## Hg1 Te4 Zn3 (space group I-42m)
ML-r2SCAN results
hole effective mass mp*: 0.5 m₀

## Mn1 Ta2 V3(20-21) slab (space group P6₃/mmc)
ML-r2SCAN results
work function: 4.1 eV

## Na1 O2 Rh1 (space group R-3m)
ML-HSE06 results
high-frequency dielectric constant: 5.0

## glassy 90.7SiO₂·4.9B₂O₃·4.4Na₂O
ML-r2SCAN with HSE06's shift results
remark: a learned potential made the glass; this method failed a lab check
predicted Eg (Tauc): 7.6 eV

## ZnI2 (space group P1), Te on I's site
an ML model of the study of a defect (r2SCAN+rVV10, against HSE06's band edges, with one trapped carrier's self-interaction removed) results
remark: further charges may be stable
defect formation energy E_f (EF at midgap, most favorable chemical potentials): 0.5 eV

## MnTaN2 (space group R3m), (0001) surface
ML-PBEsol results
work function: 4.0 eV

## Al1 H2 Rb1 (space group Cmcm)
ML-r2SCAN results
high-frequency dielectric constant: 4.7

## Co8Rh (space group I4/mmm), (102) surface
ML-r2SCAN results
work function: 4.6 eV

## ScPd₂Ga/AlGaN₂(000-1) stack
ML-r2SCAN with HSE06 band edges results
remark: this method failed a lab check
Schottky barrier to the conduction band: 1.6 eV

## Hf2Nb3O10 (space group P-1)
ML-r2SCAN+U results
formation enthalpy: -3.2 eV/atom

## Ce1 Cu1 Ga3(3 0 1) slab (space group I4mm)
ML-r2SCAN results
γ_surf: 1.2 J m-2

## interface of Hg₀.₅Zn₀.₁₂₅Mg₀.₃₇₅S₀.₃₇₅Se₀.₅Te₀.₁₂₅ with Hg₀.₅₆₂₅Zn₀.₄₃₇₅S₀.₈₁₂₅Te₀.₁₈₇₅, pseudomorphic on InP(001)
ML-HSE06+SOC results
remark: this method failed a lab check
Ev(Hg₀.₅Zn₀.₁₂₅Mg₀.₃₇₅S₀.₃₇₅Se₀.₅Te₀.₁₂₅) - Ev(Hg₀.₅₆₂₅Zn₀.₄₃₇₅S₀.₈₁₂₅Te₀.₁₈₇₅): -0.1 eV

## Mo1 Nb1 V4 (space group F-43m)
ML-r2SCAN results
plasma energy ħω_p: 3.4 eV

## Al2 Be1 O3 S4 Sc2 (space group Pmmm)
ML-LDA results
shear modulus of elasticity: 68 GPa

## glassy Si₇₄N₂₁H₅ (ρ = 2.383 g/cm³)
ML-r2SCAN+rVV10 results
remark: a learned potential made the glass
energy of formation from the elements: -0.2 eV/atom

## Ti3Al3PdRh4 (space group I4/m)
ML-PBEsol results
electrical resistivity at 300 K: 38 uOhm cm